Calculated results with some random noise added

As on Si's site next to interstitial C in diamond cubic Si (Fd-3m) was studied in approximate HSE06 hybrid DFT, where its (+1/0) level relative to the valence band maximum equals 0.22 eV.
The zirconium-hydrogen pair (Zr_La–H_i) in hexagonal La2O3 was studied in approximate HSE06 hybrid DFT, where its (0/−2) level relative to the valence band maximum equals 4.31 eV.
Within approximate HSE06 hybrid DFT, zirconium substituting for yttrium (Zr_Y) in bixbyite Y2O3 is found to have a (+1/0) level relative to the valence band maximum of 4.96 eV.
Within approximate HSE06 hybrid DFT, F on O's site next to Ti on Hf's site in HfZrO4 (Pc) (an ordered alloy) is found to have a (+1/0) level relative to the valence band maximum of 3.03 eV.
Within approximate HSE06 hybrid DFT, the vacancy-hydrogen pair (V_In–H_i) in c-In2O3 (remark: the host may rearrange around v_In–H_i(+2); the host may rearrange around v_In–H_i(+1)) is found to have a (+2/+1) level relative to the valence band maximum of 0.68 eV.
Within approximate HSE06 hybrid DFT, the germanium-nitrogen pair (Ge_Si–N_O) in quartz (SiO2) (#154) is found to have a (0/−1) level relative to the valence band maximum of 3.62 eV.
The phosphorus-fluorine pair (P_C–F_i) in 4H-SiC was studied in approximate HSE06 hybrid DFT (remark: P_C–F_i(+2) is lower with its parts further apart), where its (+2/0) level relative to the valence band maximum equals 0.63 eV.
Within approximate HSE06 hybrid DFT, the cadmium-magnesium pair (Cd_Ga–Mg_Ga) in GaN is found to have a (−1/−2) level relative to the valence band maximum of 0.9 eV.
Within approximate HSE06 hybrid DFT, a magnesium divacancy (V_Mg–V_Mg) in MgO is found to have a (−2/−3) level relative to the valence band maximum of 1.48 eV.
The carbon-zinc pair (C_O–Zn_Al) in corundum (Al2O3) was studied in approximate HSE06 hybrid DFT (remark: C_O–Zn_Al(+5) may not be converged; C_O–Zn_Al(+3) has rearranged away from the named sites; the host may rearrange around C_O–Zn_Al(+5)), where its (+5/+3) level relative to the valence band maximum equals 1.21 eV.
Within approximate HSE06 hybrid DFT, Ta on Zr's site next to interstitial O in monoclinic ZrO2 (P21/c) (remark: Ta_Zr–O_i(+1) is lower with its parts further apart) is found to have a (+2/+1) level relative to the valence band maximum of 0.97 eV.
The silicon-hydrogen pair (Si_Ge–H_i) in Ge was studied in approximate HSE06 hybrid DFT, where its (+1/−1) level relative to the valence band maximum equals 0.63 eV.